Learned estimates of DFT results for real and hypothetical materials (not first-principles results).

* ZnS (P63mc), (10-10) surface: ML-r2SCAN+rVV10 ionization potential 6.1 eV
* (001)-oriented MgTl2Se4 surface (I-42m): ML-r2SCAN+rVV10 ionization potential 5.9 eV
* (0001)-oriented LuGeSe3 surface (R-3): ML-r2SCAN+rVV10 ionization potential 6.5 eV
* (010)-oriented K2BeSiS4 surface (P2/c): ML-r2SCAN+D4 ionization potential 4.8 eV
* (001)-oriented Cs2LiVS4 surface (Fddd): ML-r2SCAN ionization potential 4.8 eV
* (3-2-12)-oriented Na2AlIO6 surface (R3): ML-r2SCAN ionization potential 5.8 eV
* (230)-oriented Cd2SiTe4 surface (Pc): ML-r2SCAN+rVV10 ionization potential 5.4 eV
* Ba2Li6CaZnP2N8 (P-1), (212) surface: ML-r2SCAN ionization potential 2.5 eV